formula, functional, remark, estimated Eg (Tauc) [eV]
amorphous Co38Ge29B22Si11 oxide, ML-r2SCAN with HSE06's shift, a learned potential made the glass; this method failed a lab check, 4.68
amorphous Ni38Mg33Zr29 oxynitride with 59% N, ML-r2SCAN with HSE06's shift, a learned potential made the glass; this method failed a lab check, 2.89
amorphous Ti91La9 oxide, ML-r2SCAN with HSE06's shift, a learned potential made the glass; this method failed a lab check, 4.05
amorphous 66.4La2O3·10.6Al2O3·14.2HfO2·8.8ZrO2, ML-r2SCAN with HSE06's shift, a learned potential made the glass; this method failed a lab check, 5.16
amorphous 41.9B2O3·27.9WO3·25CaO·5.1Al2O3, ML-r2SCAN with HSE06's shift, a learned potential made the glass; this method failed a lab check, 4.70
amorphous Sn11Se24S65, ML-r2SCAN with HSE06's shift, a learned potential made the glass; this method failed a lab check, 1.77
amorphous Ga28Sn8Se64, ML-r2SCAN with HSE06's shift, a learned potential made the glass; this method failed a lab check, 1.33
amorphous Ge7Si63S30, ML-r2SCAN with HSE06's shift, a learned potential made the glass; this method failed a lab check, 1.52
amorphous 69.3TiO2·30.7Ga2O3, ML-r2SCAN with HSE06's shift, a learned potential made the glass; this method failed a lab check, 4.21
amorphous Zn59In30Ta11, ML-r2SCAN with HSE06's shift, a learned potential made the glass; this method failed a lab check, 1.70
amorphous Al80Si15Hf5 oxide, ML-r2SCAN with HSE06's shift, a learned potential made the glass; this method failed a lab check, 5.99
amorphous 30.3Ta2O5·21.2B2O3·27.3SiO2·21.2BaO, ML-r2SCAN with HSE06's shift, a learned potential made the glass; this method failed a lab check, 5.03
amorphous 56SiO2·44HfO2, ML-r2SCAN with HSE06's shift, a learned potential made the glass; this method failed a lab check, 6.07
amorphous Si87Al13 oxynitride with 49% N, ML-r2SCAN with HSE06's shift, a learned potential made the glass; this method failed a lab check, 5.22
amorphous Ge40As8Se47S5, ML-r2SCAN with HSE06's shift, a learned potential made the glass; this method failed a lab check, 1.13
amorphous Y43La41Al16 oxide, ML-r2SCAN with HSE06's shift, a learned potential made the glass; this method failed a lab check, 5.27
amorphous Ga16Sb9Se20S55, ML-r2SCAN with HSE06's shift, a learned potential made the glass; this method failed a lab check, 1.53
amorphous La55Lu32Cu13 oxide, ML-r2SCAN with HSE06's shift, a learned potential made the glass; this method failed a lab check, 4.17
amorphous Si38Nb36Ti26 oxide, ML-r2SCAN with HSE06's shift, a learned potential made the glass; this method failed a lab check, 4.40
amorphous Si49Ni45Ca6 oxynitride with 52% N, ML-r2SCAN with HSE06's shift, a learned potential made the glass; this method failed a lab check, 3.61
amorphous Si0.64Al0.36O0.763N0.705, ML-r2SCAN with HSE06's shift, a learned potential made the glass; this method failed a lab check, 5.17
amorphous Si65La22Sr13 oxynitride with 55% N, ML-r2SCAN with HSE06's shift, a learned potential made the glass; this method failed a lab check, 4.28
amorphous As11Te12Se38S39, ML-r2SCAN with HSE06's shift, a learned potential made the glass; this method failed a lab check, 1.34
amorphous Ge40Si15Sb29S16, ML-r2SCAN with HSE06's shift, a learned potential made the glass; this method failed a lab check, 0.40